Machine-learning estimates, not calculations

[ML-estimated HSE06] SiC (F-43m), Co migration by the interstitial mechanism, 3C, charge +3: migration barrier = 3.71 eV
[ML-estimated HSE06] wurtzite GaN, pair made of an Al dopant on a Ga site and a Ti dopant on a Ga site (AlGa–TiGa): association energy (positive means attraction) for Al_Ga^{×} + Ti_Ga^{•} ⇌ (Al_Ga-Ti_Ga)^{•} = 0.01 eV
[ML-predicted r2SCAN] monoclinic O2Zr (P21/c, No. 14), Fe hopping between interstitial positions, monoclinic, +2 charge state: migration barrier = 3.09 eV
[ML-predicted HSE06] m-HfO2, pair made of a Na dopant on a Hf site and a Nb dopant on a Hf site (NaHf–NbHf) (remark: shallow levels aren't counted): (−3/−4) thermodynamic transition level above the valence band edge = 5.31 eV
[ML-estimated r2SCAN] rhombohedral Al2O3 (R-3c, No. 167), W hopping between interstitial positions, corundum, +4 charge state: migration barrier = 4.14 eV